Crystal, Symmetry, System, Method, Remark, Result
NaCdSnB3Se3S4, P-1, -, ML-optB86b-vdW, -, E_form -0.5 eV atom⁻¹
Sr3CaSeS3, R3m, -, ML-QSGW, -, predicted E_g 4.7 eV
cubic SrPd2 (100) contact to orthorhombic SrH2 (001), -, -, ML-r²SCAN+rVV10 with HSE06 band edges, this method failed a lab check, Schottky barrier to the conduction band 1.2 eV
MgAl2GeP4, Cm, "(20-3) surface, from the bulk band edges", ML-hybrid DFT (HSE06), -, ionization potential 5.7 eV
NiAl (110)–single-layer SnO interface, -, -, ML-r²SCAN+rVV10 with HSE06 band edges, this method failed a lab check, Schottky barrier to the conduction band 1.4 eV
(Ta2O5)0.56(Nb2O5)0.28(Bi2O3)0.16 glass, -, -, ML-r²SCAN+rVV10, a learned potential made the glass, modulus of elasticity 76 GPa
ZnGa2TiO6, P1, at 300 K, ML-DFT (r2SCAN), -, lattice thermal conductivity without isotope scattering 6 W m-1 K-1
BaLuVSi4O12, P-1, -, ML-r²SCAN+U, -, compression modulus 97 GPa